ML-r2SCAN meta-GGA predicts that the Hf<sub>2</sub>Si–InGaAs<sub>2</sub> (001) interface has an interface energy per unit area of 0.36 J m⁻².
ML-HSE06 with spin–orbit coupling gives InAs/Hg0.3125Mg0.6875Se on AlSb(001) (remark: this method failed a lab check) an electron barrier from InAs into Hg<sub>0.3125</sub>Mg<sub>0.6875</sub>Se of 0.59 eV.